Approximate values: calculated results with some random noise added.

For Ti alloyed with Sb (T = 450 K), approximate DFT (r2SCAN) gives the solute segregation energy at the strongest trapping site as about -0.25 eV.
Turning to Ru alloyed with Pt (T = 900 K), the approximate DFT (r2SCAN) solute segregation energy at the strongest trapping site amounts to about -0.6 eV.
Property: solute segregation energy at the strongest trapping site; system: Mn in Al at 900 K; approximate DFT (r2SCAN) value: -0.1 eV.
According to approximate DFT (r2SCAN), the solute segregation energy at the strongest trapping site for Re in Au at 400 K equals -0.43 eV.
For the solute segregation energy at the strongest trapping site for Au alloyed with Na (T = 400 K), the approximate DFT (r2SCAN) value is about -0.26 eV.
What does approximate DFT (r2SCAN) give for the solute segregation energy at the strongest trapping site of Co alloyed with Pb (T = 500 K)? -1.5 eV.
If approximate DFT (r2SCAN) is used for Al alloyed with Cr (T = 850 K), the resulting solute segregation energy at the strongest trapping site is about -0.03 eV.
Here the solute segregation energy at the strongest trapping site for Ta alloyed with Ni (T = 700 K) is given by approximate DFT (r2SCAN) as -1.26 eV.
The approximate DFT (r2SCAN) data give the solute segregation energy at the strongest trapping site for Al alloyed with As (T = 400 K) as about -1.02 eV.
Property: solute segregation energy at the strongest trapping site; system: Tl in Co at 700 K; approximate DFT (r2SCAN) value: about -1.32 eV.
